Ca₂CdGa₂As₄ (space group C2/m, #12) was studied in ML-r²SCAN+rVV10, where its effective mass of holes equals 0.39 m_0. LaCu₂Sn₂(001) surface (space group I4/mmm, #139) was studied in ML-DFT-r2SCAN, where its γ_surf equals 1.13 J m-2.